Surrogate-model predictions

Pb(001) on RuO2(100) / ML-r2SCAN+rVV10 (remark: this method has passed no lab check, and failed one on pairs that react) / work of separation 1.18 J/m²
film of WC-type MoP(0001) on orthorhombic Cr3C2(101) / ML-r2SCAN+rVV10 / work of separation 5.06 J/m²
film of cubic VN(100) on trigonal Sc2C(10-10) / ML-r2SCAN+rVV10 / work of separation 2.12 J/m²
film of trigonal BeF2(01-11) on cubic GaAs(110) / ML-r2SCAN+rVV10 / work of separation 0.44 J/m²
RuAl(110) on YSi(111) (CrB structure) / ML-r2SCAN+rVV10 (remark: this method has passed no lab check, and failed one on pairs that react) / work of separation 3.08 J/m²
film of monoclinic Pd5B2(100) on B2 PrMg(110) / ML-r2SCAN+rVV10 / work of separation 3.06 J/m²
film of D0a TaNi3(001) on fcc Cu(100) / ML-r2SCAN+rVV10 / work of separation 3.91 J/m²
P-6m2 WC(10-11) on P21/c Co2Al9(101) / ML-r2SCAN+rVV10 / work of separation 3.74 J/m²